Estimates, from a fitted model

# ML-estimated elastic modulus [GPa]; ML-estimated bulk modulus B [GPa]
Ce-Pr compound Ce0.85Pr0.15: 33, 21
molybdenum germanide (Mo2Ge): 280, 240
manganese nickel copper antimonide (MnNi0.9Cu0.1Sb): 120, 100
hexagonal Ti3Si0.9Ge0.1C2 (space group P63/mmc): 340, 180
gadolinium hafnium selenide (Gd2Hf2Se7): 80, 65
HfZrTaVCoN5: 340, 240
Zr2H3C3N2: 100, 59
Lu-Dy-Al compound Lu0.92Dy0.08Al4: 120, 90
TiHfC3W: 480, 280
lanthanum yttrium arsenide (La0.02Y0.98As): 130, 80
cubic barium ruthenium osmium oxide (BaRu0.4Os0.6O3) (space group Pm-3m): 160, 160
hexagonal hafnium zirconium palladium carbide (Hf4.5Zr0.5Pd3C0.3) (space group P63/mcm): 130, 150
hexagonal Ta-V-In-Co compound Ta0.066V0.264In0.45Co0.22 (space group P63/mmc): 160, 120
magnesium copper carbide (MgCuC): 130, 100
zinc oxide (ZnO3): 90, 71
Al-Ni-Pd compound Al5Ni4Pd: 180, 160
Al0.8Co5.72Se0.6W0.88: 230, 200
lanthanum iridium sulfide (La2IrS): 77, 90
W2Cu5N9Se: 90, 90
nickel copper antimonide (NiCuSb): 130, 120
SiP5: 65, 34
PrBrS: 54, 45
LaCo2Ge1.25P0.75: 170, 110
cubic Mn0.39Ta0.58V0.03B0.6C0.4 (space group Fm-3m): 410, 280